Estimates, from a fitted model

Columns: ML-estimated forbidden gap [eV]; ML-estimated static dielectric constant; ML-estimated linear thermal expansion coefficient [×10⁻⁶ K⁻¹]
GdRbS3Zn, 3.62 11.4 17.8
Ag0.928Na0.414Rb1.656YCl6, 4.98 8.1 27.6
CaH4Br2O2, 6.12 7.1 26.8
Cu3Sb0.4As0.6Se4, 0.51 13.8 9.8
Tl0.9Pb0.1K2BS3, 2.48 11.2 27.7
EuCeCuS2.95O0.05, 1.72 15.9 12.6
Bi1.9Te0.1O3, 2.95 39.7 14.9
AgBa2P3, 0.97 17.3 13.4
CeRu0.85Mn0.15O4, 0.98 24.8 7.6
CdSe0.9O0.1, 1.62 10.3 4.2
ordered Cs0.5Na1.5Se, 2.73 8.5 32.3
Na1.2Y0.07Nb0.93Cl6, 2.83 6.8 31.5
O11P2W2 (space group Pnma), 3.50 17.6 7.4
CuP2RbSe8, 1.66 9.5 21.0
Nb2CuSe2S4 (space group C2/m), 0.75 17.0 11.8
Dy3AlH12, 3.09 15.3 13.2